Neural-network predictions (not simulated directly):

When TiIr3B2 (space group P6/mmm) is calculated with ML-r2SCAN, the lowest plasmon is 20.4 eV.
We ran ML-r2SCAN on InAuCa4 (space group C2/c) and found that its lowest plasmon is 9.5 eV.
When Al3YGe3 (space group P6_3/mmc) is calculated with ML-r2SCAN, the lowest plasmon is 15.5 eV.
When V6SbS (space group Pm-3) is calculated with ML-r2SCAN, the lowest plasmon is 21.4 eV.
We ran ML-r2SCAN on CrTa4V (space group P4/mmm) and found that its lowest plasmon is 21.7 eV.
We ran ML-r2SCAN on CaMgRh2Pt2 (space group P-3m1) and found that its lowest plasmon is 12.2 eV.
We ran ML-r2SCAN on Ba2U3Cd2Ni6Pt3 (space group P1) and found that its lowest plasmon is 11.9 eV.
We ran ML-r2SCAN on Ga3Y4Ca (space group I4/mcm) and found that its lowest plasmon is 12.9 eV.
When Nb4Rh17Te4 (space group Cm) is calculated with ML-r2SCAN, the lowest plasmon is 16.4 eV.
When Ba2SiGeSbPd14 (space group P-3m1) is calculated with ML-r2SCAN, the lowest plasmon is 10.8 eV.
We ran ML-r2SCAN on BaAl3Ge3W4 (space group P-3) and found that its lowest plasmon is 16.8 eV.
We ran ML-r2SCAN on RhAgSrSi2 (space group I-4m2) and found that its lowest plasmon is 14.2 eV.
We ran ML-r2SCAN on Al4CoU (space group P-62m) and found that its lowest plasmon is 15.9 eV.
We ran ML-r2SCAN on Ag7Zn2GeSn2 (space group Cmmm) and found that its lowest plasmon is 10.4 eV.
When Ca3MgAg2 (space group P4/mmm) is calculated with ML-r2SCAN, the lowest plasmon is 9.5 eV.
When CrBe2TiN (space group Pnma) is calculated with ML-r2SCAN, the lowest plasmon is 18.2 eV.